Learned estimates of DFT results for real and hypothetical materials (not first-principles results):

Crystal	Space group	Method	Birefringence value (Δn) at λ = 589 nm
barium strontium uranium oxide BaSr₂UO₆	Pc	ML-r2SCAN shifted to the HSE06 gap	0.024
tantalum oxide trifluoride	P4₂/mnm	ML-r2SCAN+rVV10 shifted to the HSE06 gap	0.23
LiYCe2N4	Cmcm	ML-r2SCAN shifted to the HSE06 gap	0.3
KTl2YF6	C2/m	ML-r2SCAN shifted to the HSE06 gap	0.017